# ML estimates for known or invented materials

ML-r2SCAN+rVV10 predicts that AlGaN2(100) [wurtzite (11-20)] with a TaSe3(001) overlayer, fit 2 (remark: this method failed a lab check) has a W_sep of 0.51 J/m^2. ML-r2SCAN+rVV10 gives CuFeO2(01-12) with a hexagonal NbN(10-12) overlayer (remark: this method failed a lab check) a W_sep of 3.26 J/m^2. ML-r2SCAN+rVV10 with HSE06 band edges predicts that Al3Sc(111) on M′-fergusonite-type YTaO4(−111) has a Φ_Bn of 1.31 eV. ML-r2SCAN+rVV10 with HSE06 band edges predicts that NiAl(110) on SrO-terminated cubic perovskite-type SrTiO3(001) has a Φ_Bn of 0.30 eV.